# Surrogate-model predictions for known or invented materials (not calculations)

Crystal & Space group & System & Functional & Remark & Result \\
\hline
CaPbMgWO6 & Pc & - & ML-r2SCAN+rVV10 & - & CBM effective mass 2.2 m_e \\
melt-quenched amorphous Sb–Te–Se (44 at.% Sb, 28 at.% Te and 28 at.% Se) & - & - & ML-r2SCAN+rVV10 & a learned potential made the glass & mass density (ρ) 5.6 g/cc \\
CaVNi5P2O14 & Cm & - & ML-r2SCAN+U & without LO-TO splitting & highest-frequency Γ mode without LO–TO splitting 1062 cm⁻¹ \\
In0.5625Al0.3125Ga0.125P/Al0.1875Ga0.8125As0.75P0.25 on GaAs(001) & - & - & ML-HSE06 + spin-orbit coupling & this method failed a lab check & E$_c$(Al$_{0.1875}$Ga$_{0.8125}$As$_{0.75}$P$_{0.25}$) - E$_c$(In$_{0.5625}$Al$_{0.3125}$Ga$_{0.125}$P) 0.0 eV \\
HfPd & Pm$\bar{3}$m, No. 221 & (110)-oriented surface & ML-DFT-r2SCAN & - & E$_{vac}$ − E$_F$ 3.9 eV \\
amorphous Te23As5Se72 & - & - & ML-DFT-HSE06 & a learned potential made the glass & estimated E$_g$ excluding tail states 1.7 eV \\
Ag$_6$Ti$_2$O$_7$ & P2$_1$, No. 4 & - & ML-DFT-r2SCAN & - & ΔH$_f$ -1.4 eV per atom \\
La$_3$As$_4$ & P2/c, No. 13 & paired As-on-La and La-on-As antisites, charge: 0 & ML-r2SCAN+rVV10 & - & antisite pair formation energy (nearby sites) 4.7 eV \\